Estimates from a network trained on simulations for possibly hypothetical materials

We ran ML-r²SCAN on Be2 Co3 Gd1 in P6/mmm and found that its intensity reflection coefficient at 650 nm is 58.1 %.
When Bi4 Ga4 Ni3 Pd3 in Imm2 is calculated with ML-r²SCAN, the intensity reflection coefficient at 650 nm is 62.8 %.